| formula | symmetry | case | theory | result |
|---|---|---|---|---|
| InGaSbPdPt₆(1 1 8) surface | I4mm | - | an ML model of the study of adsorption in HSE06+D4 (starting from r2SCAN's structures) | adsorption energy of H by HSE06+D4 -0.8 eV |
| Co₄Al₄Mn₆Si₇C₃(1 0 2̄) surface | P2₁/m | - | ML-RPBE | adsorption energy of OH by RPBE -0.9 eV |
| ZrIr4 | P21/c | (001) surface | ML-RPBE | adsorption energy of CO by RPBE -1.8 eV |
| FeTa₃C₇(1 1 3) surface | Cmcm | - | ML-RPBE | adsorption energy of S by RPBE -1.3 eV |
| W₉HgRe₂CuTi₆(1 1 3) surface | Amm2 | - | ML-RPBE | adsorption energy of CO by RPBE -2.4 eV |
| TaHf₂Se₆(21̄1̄2) surface | P3̄1m | - | an ML model of the study of adsorption in HSE06 (starting from r2SCAN's structures) | adsorption energy of H by HSE06 0.3 eV |
| GaFe₂Sc₂(1 0 0) surface | Immm | - | ML-BEEF-vdW, on RPBE's structures | adsorption energy of H by BEEF-vdW -0.7 eV |
| Ag₉Pd₃Sr(1 0 0) surface | C2/m | - | an ML model of the study of adsorption in HSE06 (starting from r2SCAN's structures) | adsorption energy of H by HSE06 -0.4 eV |
| Ru₂OsGa₁₁Mn₄Pr₁₀(1 1 2) surface | Pmmm | - | ML-DFT-r2SCAN | adsorption energy of C by r2SCAN 1.7 eV |
| TiZnCa₂O₅(0 1 0) surface | Pnma | - | ML-RPBE | adsorption energy of C by RPBE 4.4 eV |
| Ni3Ir2Al2Te4 | Pmmm | (100) surface | an ML model of the study of adsorption in HSE06 (starting from r2SCAN's structures) | adsorption energy of H by HSE06 -0.3 eV |
| W3Al2GeSi3 | C2 | (201) surface | an ML model of the study of adsorption in HSE06+D4 (starting from r2SCAN's structures) | adsorption energy of O by HSE06+D4 -1.3 eV |
| Ga₅TlSe₈(2 0 1̄) surface | Cm | - | ML-RPBE | adsorption energy of H by RPBE 0.8 eV |
| Ti₂CH(101̄4) surface | R3̄m | - | ML-RPBE | adsorption energy of N by RPBE -2.7 eV |
| GeSb₄Se₇(101̄3) surface | P3̄m1 | - | an ML model of the study of adsorption in HSE06 (starting from r2SCAN+D4's structures) | adsorption energy of CO by HSE06 -0.1 eV |
| Ni₉Zr₂GeAsSe₁₀(0 0 1) surface | P2₁/m | - | ML-RPBE | adsorption energy of O by RPBE 1.2 eV |